Surrogate-model predictions

| formula | space group | system | theory | result |
|---|---|---|---|---|
| cuprite Cu2O | - | single Al atom replacing Cu immediately neighbouring Cl on the O sublattice | ML-HSE06 | binding energy associated with Al_Cu(0) + Cl_O(+1) → Al_Cu–Cl_O(+1) 0.8 eV |
| zinc-blende InP | - | first-neighbour pair formed by one Be atom in place of a host In atom and Al at a site normally held by In | ML-predicted HSE06 | binding energy when E_F lies at the conduction band's bottom -0.06 eV |
| 4H-SiC | - | Cl_C-In_Si pair | estimated HSE06 | binding energy in the neutral charge state 3.44 eV |
| bulk hexagonal BN | - | one F atom in place of a host N atom paired with the B-on-N substitution at nearest-neighbour distance | surrogate HSE06 | defect-pair binding energy for B_N(0) + F_N(+1) → B_N–F_N(+1) 2 eV |
| CuAu-I ordered InGaAs2 | P-4m2 | interstitial Be beside Si on the Ga site, an ordered alloy | ML-predicted HSE06 | binding energy with the Fermi level at the conduction band's bottom -0.05 eV |
| wurtzite GaN | - | complex of a single Hf atom replacing Ga and N substituting for Ga at nearest-neighbour separation | surrogate HSE06 | binding energy when E_F lies at the conduction band's bottom 1.39 eV |
| wurtzite AlN | - | S_N substitutional defect directly beside the Sr-on-Al substitution | estimated HSE06 | complex binding energy, S_N(+1) + Sr_Al(-1) → S_N–Sr_Al(0) 0.56 eV |
| monoclinic ZrO2 | - | zirconium vacancy beside a La_Zr substitution | ML-HSE06 | binding energy with the Fermi level at the host's own trapped hole's level 1.04 eV |